Estimates for ideal, clean interfaces

estimated r2SCAN+rVV10 gives a Be(0001)/K2S(111) junction (remark: this method failed a lab check: work of separation) an ideal work of separation of 0.4 J/m^2.
estimated r2SCAN+rVV10 gives a WO3(001)/CaMoO4(001) junction an ideal work of separation of 0.5 J/m^2.
estimated r2SCAN+rVV10 gives a MnPd(110)/Ga2AsP(100) [zincblende (110)] junction (remark: this method failed a lab check: work of separation) an ideal work of separation of 2 J/m^2.
estimated r2SCAN+rVV10 predicts that a Sb(01-15)/VTc(111) junction has an ideal work of separation of 3.4 J/m^2.
estimated r2SCAN+rVV10 predicts that P6/mmm BaAg5(11-21) on Pna21 CdP2(100) (remark: this method failed a lab check: work of separation) has an ideal work of separation of 1.3 J/m^2.
estimated r2SCAN+rVV10 gives a Ta(111)/LaRu2(111) junction an ideal work of separation of 3.6 J/m^2.
estimated r2SCAN+rVV10 predicts that a Bi2O2Te(103)/PbCl2(001) junction has an ideal work of separation of 0.4 J/m^2.
estimated r2SCAN+rVV10 predicts that a MgCu2(111)/Cr2AlC(0001) junction has an ideal work of separation of 4.3 J/m^2.
estimated r2SCAN+rVV10 gives a Ta2AlC(0001)/PdGe(011) junction an ideal work of separation of 3.6 J/m^2.
estimated r2SCAN+rVV10 gives the Co-terminated CoSi(111)/Al(111) interface (remark: this method has passed no lab check, and failed one on pairs that react) an ideal work of separation of 2.7 J/m^2.
estimated r2SCAN+rVV10 predicts that a cubic ZnS(110)/Rb2S(110) junction has an ideal work of separation of 0.7 J/m^2.
estimated r2SCAN+rVV10 gives a Pd2B(110)/Ti5Si3(10-11) junction an ideal work of separation of 3.8 J/m^2.
estimated r2SCAN+rVV10 predicts that La(001) on NbB(010) (CrB structure) (remark: this method has passed no lab check, and failed one on pairs that react) has an ideal work of separation of 2.8 J/m^2.
estimated r2SCAN+rVV10 gives an YB12(100)/CaWO4(001) junction (remark: this method failed a lab check: work of separation) an ideal work of separation of 1.4 J/m^2.
estimated r2SCAN+rVV10 gives a LaCuOS(101)/PbBr2(001) junction an ideal work of separation of 0.6 J/m^2.
estimated r2SCAN+rVV10 predicts that a LaCuO3(10-14)/LaMg3(110) junction has an ideal work of separation of 7.1 J/m^2.
estimated r2SCAN+rVV10 predicts that a BeTe(100)/CaHCl(001) junction has an ideal work of separation of 0.4 J/m^2.
estimated r2SCAN+rVV10 predicts that a RuB2(110)/La2TiO5(001) junction (remark: this method failed a lab check: work of separation) has an ideal work of separation of 2 J/m^2.
estimated r2SCAN+rVV10 gives a PbF4(001)/CaPtF6(11-20) junction an ideal work of separation of 0.5 J/m^2.
estimated r2SCAN+rVV10 predicts that I4/mmm NbGa3(112) on P-62m TaN(10-11) has an ideal work of separation of 2.7 J/m^2.
estimated r2SCAN+rVV10 gives Pm-3m TiRu(100) on Fm-3m ScAs(100) an ideal work of separation of 2.8 J/m^2.
estimated r2SCAN+rVV10 predicts that a B13C2(01-12)/TiSb2(101) junction has an ideal work of separation of 2.5 J/m^2.
estimated r2SCAN+rVV10 predicts that a HoAs(100)/LuPd(111) junction has an ideal work of separation of 1.8 J/m^2.
estimated r2SCAN+rVV10 gives a RuAl(110)/BeS(110) junction (remark: this method failed a lab check: work of separation) an ideal work of separation of 1.5 J/m^2.
estimated r2SCAN+rVV10 gives an YbHg(110)/cubic ZnS(100) junction (remark: this method failed a lab check: work of separation) an ideal work of separation of 1.7 J/m^2.
estimated r2SCAN+rVV10 predicts that a Cu2GeTe3(010)/Bi2O2Se(101) junction (remark: this method failed a lab check: work of separation) has an ideal work of separation of 0.3 J/m^2.
estimated r2SCAN+rVV10 gives a PaN(100)/Bi2SiO5(100) junction (remark: this method failed a lab check: work of separation) an ideal work of separation of 3.8 J/m^2.
estimated r2SCAN+rVV10 gives a Ti2C(111)/CdBr2(0001) junction (remark: this method failed a lab check: work of separation) an ideal work of separation of 2 J/m^2.
estimated r2SCAN+rVV10 predicts that the corundum-type Ga2O3(11−20)/Ag(111) interface (remark: this method failed a lab check: a work of adhesion's change between two substrates) has an ideal work of separation of 0.9 J/m^2.
estimated r2SCAN+rVV10 predicts that a Mo2B(001)/PbClF(001) junction (remark: this method failed a lab check: work of separation) has an ideal work of separation of 1.1 J/m^2.
estimated r2SCAN+rVV10 gives CuZn(110) on HfSi2(111) (C49 structure) (remark: this method has passed no lab check, and failed one on pairs that react) an ideal work of separation of 2.6 J/m^2.
estimated r2SCAN+rVV10 predicts that a CuS2(100)/PrOBr(001) junction (remark: this method failed a lab check: work of separation) has an ideal work of separation of 0.5 J/m^2.